Machine-learning estimates for materials that may not exist (not calculations).

ML-HSE06 predicts that ordered GeAs$_{0.5}$Sb$_{0.5}$ [R3m, no. 160] has an estimated energy gap of 0.00 eV.